At the ML-r²SCAN level, Ni4InSb (Cmcm) shows a rigidity modulus of 56 GPa. At the ML-r²SCAN level, tetragonal K<sub>5</sub>Ba<sub>3</sub>Nb<sub>4</sub>Pa<sub>4</sub>O<sub>24</sub> (P-42m) shows a rigidity modulus of 81 GPa. At the ML-r²SCAN level, triclinic Mn<sub>15</sub>Fe<sub>7</sub>SiPd<sub>57</sub> (P-1) shows a rigidity modulus of 58 GPa. According to ML-r²SCAN, cubic ScZrTc<sub>4</sub> (F-43m) has a rigidity modulus of 30.0 GPa. At the ML-r²SCAN level, cubic Ir<sub>6</sub>Nb<sub>2</sub>Rh (Fm-3m) shows a rigidity modulus of 195 GPa. At the ML-r²SCAN level, tetragonal ScPdIn<sub>5</sub> (P4/mmm) shows a rigidity modulus of 24.2 GPa. At the ML-r²SCAN level, orthorhombic Pd<sub>3</sub>Cu<sub>2</sub>Ga (Cmmm) shows a rigidity modulus of 56 GPa. According to ML-r²SCAN, La2Co2Si2C (C2/m) has a rigidity modulus of 53 GPa.